Properties predicted by machine learning (not first-principles results)

C10H14Br2O4Se [P21] by ML-r2SCAN+rVV10 => electron effective mass 5.6 electron masses